Surrogate-model predictions

{"compound": "Cr₃Si(100) [Pm3̄n] on Mo₅Ge₃(100) [I4/mcm]", "method": "ML-r²SCAN+rVV10", "work of separation (WoS) [J m-2]": 3.5}
{"compound": "AgInSe₂(101) [I4̄2d] on CuI(110) [F4̄3m]", "method": "ML-r²SCAN+rVV10", "work of separation (WoS) [J m-2]": 0.3}
{"compound": "Nb₂AlC(0001) [P6₃/mmc] on LuIr₂(100) [Fd3̄m]", "method": "ML-r²SCAN+rVV10", "work of separation (WoS) [J m-2]": 5}
{"compound": "DyH₂(111) [Fm3̄m] on InTe(110) [Fm3̄m]", "method": "ML-r²SCAN+rVV10", "work of separation (WoS) [J m-2]": 1.2}
{"compound": "Pm-3m HoRh(110) on Im-3m Ta(110)", "method": "ML-r²SCAN+rVV10", "work of separation (WoS) [J m-2]": 4}
{"compound": "I4/mmm Pa(101) on R-3m Y2C(0001)", "method": "ML-r²SCAN+rVV10", "work of separation (WoS) [J m-2]": 2.3}
{"compound": "Ti₂InN(0001) [P6₃/mmc] on V(110) [Im3̄m]", "method": "ML-r²SCAN+rVV10", "work of separation (WoS) [J m-2]": 5.1}
{"compound": "CuAl(112̄) [C2/m] on Cu₂ZnGeS₄(110) [I4̄2m]", "method": "ML-r²SCAN+rVV10", "remark": "this method failed a lab check: work of separation", "work of separation (WoS) [J m-2]": 1.2}
{"compound": "F-43m GaAs(110) on Fd-3m ZnGa2O4(110)", "method": "ML-r²SCAN+rVV10", "work of separation (WoS) [J m-2]": 1.2}
{"compound": "MnTiO₃(011̄2) [R3̄] on Zn₂PN₃(100) [Cmc2₁]", "method": "ML-r²SCAN+rVV10", "work of separation (WoS) [J m-2]": 2.2}
{"compound": "RuIn₃(001) [P4₂/mnm] on MgS(100) [Fm3̄m]", "method": "ML-r²SCAN+rVV10", "work of separation (WoS) [J m-2]": 0.5}
{"compound": "BaSnO₃(110) [Pm3̄m] on SiSe₂(010) [Ibam]", "method": "ML-r²SCAN+rVV10", "work of separation (WoS) [J m-2]": 0.3}
{"compound": "Ti₂AlC(0001) [P6₃/mmc] on RbHoS₂(112̄0) [R3̄m]", "method": "ML-r²SCAN+rVV10", "remark": "this method failed a lab check: work of separation", "work of separation (WoS) [J m-2]": 1.7}
{"compound": "PdCu₃(111) [Pm3̄m] on Os(101̄1) [P6₃/mmc]", "method": "ML-r²SCAN+rVV10", "work of separation (WoS) [J m-2]": 4.4}
{"compound": "Nb₃B₂(110) [P4/mbm] on Sr₃BiN(110) [Pm3̄m]", "method": "ML-r²SCAN+rVV10", "remark": "this method failed a lab check: work of separation", "work of separation (WoS) [J m-2]": 1.4}
{"compound": "C(0001) [P6₃/mmc] on SrN₆(113) [Fddd]", "method": "ML-r²SCAN+rVV10", "remark": "this method failed a lab check: work of separation", "work of separation (WoS) [J m-2]": 0.3}
{"compound": "Ba(110) bonded to CaF₂(110)", "method": "ML-r²SCAN+rVV10", "remark": "this method failed a lab check: a work of adhesion's change between two substrates", "interfacial cleavage energy [J m-2]": 0.4}
{"compound": "Pnma IrSi(011) on Pnma SrRuO3(010)", "method": "ML-r²SCAN+rVV10", "work of separation (WoS) [J m-2]": 2.4}
{"compound": "GaSb(110) [F4̄3m] on NiCl₂(0001) [R3̄m]", "method": "ML-r²SCAN+rVV10", "work of separation (WoS) [J m-2]": 0.2}
{"compound": "Ti₉Se₂(010) [Pbam] on Ti₃AlN(110) [Pm3̄m]", "method": "ML-r²SCAN+rVV10", "work of separation (WoS) [J m-2]": 3.2}
{"compound": "ThP(100) [Fm3̄m] on HfC(100) [Fm3̄m]", "method": "ML-r²SCAN+rVV10", "work of separation (WoS) [J m-2]": 1.3}
{"compound": "I-4 Cu2ZnSnSe4(001) on I-4 ZnAl2Se4(100)", "method": "ML-r²SCAN+rVV10", "work of separation (WoS) [J m-2]": 0.6}
{"compound": "Si(111) [Fd3̄m] on BaO₂H₂(001) [P2₁/c]", "method": "ML-r²SCAN+rVV10", "work of separation (WoS) [J m-2]": 1.2}
{"compound": "Co(111) [Fm3̄m] on Co₂B(211) [I4/mcm]", "method": "ML-r²SCAN+rVV10", "work of separation (WoS) [J m-2]": 4.7}